Task: estimate the ML-r2SCAN with HSE06 band edges result for the point defect P_i in AlGe2P (space group #25) (remark: further charges may be stable).
Answer: (+1/0) defect level above the top of the valence band 0.3 eV